Machine-learning estimates for known or invented materials

Calculations on a stack with a mixed oxide of boron (75%) and dysprosium (25%) between amorphous SiO2 and amorphous HfO2 with ML-r2SCAN meta-GGA (remark: a learned potential made the glass; this method failed a lab check; the HfO2 is largely crystalline) yield a threshold shift of -0.230 V.